Machine-learning estimates, not calculations

The C_Al–O_N pair in wurtzite AlN was studied in ML-predicted HSE06 hybrid DFT, where its binding energy (positive if they attract) (C_Al(0) + O_N(+1) → C_Al–O_N(+1)) equals 1.43 eV.
Within surrogate HSE06 hybrid DFT, the Ca_Si–Zr_Si pair in alpha-quartz SiO2 is found to have a binding energy (positive if they attract) (Ca_Si(+1) + Zr_Si(0) → Ca_Si–Zr_Si(+1)) of 0.68 eV.